Estimates, from a fitted model

# ML-estimated Debye θ [K]; ML-estimated shear modulus [GPa]
Ag2SnRuSe4, 174 15
Pd2CoAs2, 256 41
IPdSe, 154 12
Ta20.4Ru5.7In0.039Ge3.861, 317 100
PrCu4P12, 455 58
TiZnSb2Pd2, 260 38
PtCuEr2, 208 31
ZrVTiNbSc, 251 33
KErW2O8, 316 39
NbSiCl, 359 46
Nb4SrN6, 555 140
Pb2AlTi5, 304 50
Zr2BeSb2Ru, 328 71
CoGaLa2O6, 445 76
tetragonal SnPt3Lu [P4mm, No. 99], 220 57
Ca2SrSb2, 223 19
Mn3.02Sn0.98, 288 42
BiIr2Mg, 200 50
FeScGe3, 350 55
NiZn2F6, 431 41
ZnCu0.94K0.06O2, 385 41
Ta0.9Zr0.1, 248 63
Pr2Co8GeO16, 466 63
LaSr0.52Ba0.48CdO4, 334 45
orthorhombic Re3Si6.5Ga0.5 [Cmcm, No. 63], 558 150
AlNi2Zr4, 300 50
Co2Se, 291 37
Mn0.2TePb0.8, 158 20
Gd3Al, 204 27
Al0.91In0.1Co0.495Ni0.495, 505 90
Cd3TaTe4, 129 11
PrRh3Co, 253 50